Estimated by a model fitted to DFT

ML-r2SCAN+rVV10 predicts that P213 RhSi(111) on Fm-3m Ag(111) has a work of separation per unit area of 2.35 J/m^2. ML-r2SCAN+rVV10 gives a film of YB6 (110) (Pm-3m) on ScPt (110) (Pm-3m) a work of separation per unit area of 3.17 J/m^2. ML-r2SCAN+rVV10 predicts that a film of ScPd3 (111) (Pm-3m) on ZnSnF6 (11-20) (R-3) (remark: this method failed a lab check: work of separation) has a work of separation per unit area of 1.21 J/m^2. ML-r2SCAN+rVV10 gives the Ru (0001)/scheelite-type PbWO4 (001) interface (remark: this method failed a lab check: a work of adhesion's change between two substrates) an interface separation energy of 1.25 J/m^2. ML-r2SCAN+rVV10 predicts that the CuZn (110)/HfO2 (001) (baddeleyite type) interface (remark: this method failed a lab check: a work of adhesion's change between two substrates) has an interface separation energy of 0.93 J/m^2. ML-r2SCAN+rVV10 predicts that a film of PtSb (10-11) (P63/mmc) on AgInS2 (110) (I-42d) (remark: this method failed a lab check: work of separation) has a work of separation per unit area of 1.1 J/m^2. ML-r2SCAN+rVV10 predicts that Fm-3m ThSe(100) on P63/mmc CrSb(10-10) has a work of separation per unit area of 1.43 J/m^2. ML-r2SCAN+rVV10 predicts that Fm-3m TbAs(100) on R-3m KErTe2(10-14) (remark: this method failed a lab check: work of separation) has a work of separation per unit area of 0.71 J/m^2. ML-r2SCAN+rVV10 predicts that Pm-3n V3Ge(110) on Fm-3m Al(100) has a work of separation per unit area of 3.8 J/m^2. ML-r2SCAN+rVV10 predicts that a film of W5Si3 (110) (I4/mcm) on Pt3Ge2 (100) (Pnma) has a work of separation per unit area of 4.19 J/m^2. ML-r2SCAN+rVV10 predicts that a film of TaIrTe4 (001) (Pmn21) on Co2FeAl (110) (Fm-3m) has a work of separation per unit area of 1.26 J/m^2. ML-r2SCAN+rVV10 gives Fd-3m Bi2Ru2O7(111) on Fm-3m PbF2(111) (remark: this method failed a lab check: work of separation) a work of separation per unit area of 0.91 J/m^2. ML-r2SCAN+rVV10 gives a film of LiBr (100) (Fm-3m) on NaN3 (01-12) (R-3m) a work of separation per unit area of 0.28 J/m^2. ML-r2SCAN+rVV10 predicts that a film of Be2C (111) (Fm-3m) on DyCl3 (001) (Cmcm) has a work of separation per unit area of 0.28 J/m^2. ML-r2SCAN+rVV10 predicts that a film of MoSi2 (110) (I4/mmm) on NaMgF3 (010) (Pnma) (remark: this method failed a lab check: work of separation) has a work of separation per unit area of 0.67 J/m^2. ML-r2SCAN+rVV10 gives a film of AlAs (110) (F-43m) on Ga2AsP (100) (P-4m2) [zincblende (110)] a work of separation per unit area of 2.02 J/m^2. ML-r2SCAN+rVV10 predicts that a film of Pt2Si (101) (I4/mmm) on V2MoO8 (010) (Cmm2) (remark: this method failed a lab check: work of separation) has a work of separation per unit area of 1.31 J/m^2. ML-r2SCAN+rVV10 predicts that a film of LiC (011) (Immm) on CaSO4 (010) (Cmcm) has a work of separation per unit area of 0.49 J/m^2. ML-r2SCAN+rVV10 predicts that a film of Hf2Te (001) (C2/m) on ZrB2 (10-11) (P6/mmm) has a work of separation per unit area of 1.82 J/m^2. ML-r2SCAN+rVV10 predicts that Fm-3m TaC(100) on Pm-3m HfIr3(100) has a work of separation per unit area of 3.98 J/m^2. ML-r2SCAN+rVV10 gives Pm-3n Mo3Si(110) on P-62m Pt2Ge(10-10) a work of separation per unit area of 4.56 J/m^2. ML-r2SCAN+rVV10 predicts that a film of YbSi2 (10-11) (P6/mmm) on ThTe (100) (Pm-3m) has a work of separation per unit area of 2.57 J/m^2. ML-r2SCAN+rVV10 predicts that a film of BeTe (110) (F-43m) on GeS (100) (Pnma) has a work of separation per unit area of 0.27 J/m^2. ML-r2SCAN+rVV10 gives a film of MgO (100) (Fm-3m) on Ge2As2Te5 (0001) (P-3m1) a work of separation per unit area of 0.33 J/m^2. ML-r2SCAN+rVV10 predicts that a film of Pb3O4 (110) (Pbam) on BeO (10-10) (P63mc) has a work of separation per unit area of 0.46 J/m^2. ML-r2SCAN+rVV10 gives a film of TiAl3 (001) (I4/mmm) on CsPbCl3 (100) (Pm-3m) (remark: this method failed a lab check: work of separation) a work of separation per unit area of 1.23 J/m^2. ML-r2SCAN+rVV10 gives Pm-3m BaNbO3(100) on P21/c MoO2(010) a work of separation per unit area of 2.02 J/m^2. ML-r2SCAN+rVV10 predicts that a film of Nb3Ge (110) (Pm-3n) on Al2O3 (01-12) (R-3c) (remark: this method failed a lab check: work of separation) has a work of separation per unit area of 2.13 J/m^2. ML-r2SCAN+rVV10 gives a film of HfMo2 (100) (Fd-3m) on CoAsS (010) (Pca21) (remark: this method failed a lab check: work of separation) a work of separation per unit area of 3.62 J/m^2. ML-r2SCAN+rVV10 predicts that a film of Ac2O3 (01-11) (P-3m1) on AgYTe2 (101) (P-421m) has a work of separation per unit area of 1.13 J/m^2. ML-r2SCAN+rVV10 predicts that a film of YCuO2 (11-22) (P63/mmc) on BaSnO3 (100) (Pm-3m) has a work of separation per unit area of 2.08 J/m^2. ML-r2SCAN+rVV10 predicts that a film of LaMg2 (111) (Fd-3m) on ZrB12 (111) (Fm-3m) has a work of separation per unit area of 4.58 J/m^2.